Approximate values from a learned model for materials that may not exist:

Calculations on Ti$_6$ZnSe$_2$ (P$\bar{6}$2m) with ML-DFT-HSE06 yield a predicted band-gap energy of 0.00 eV.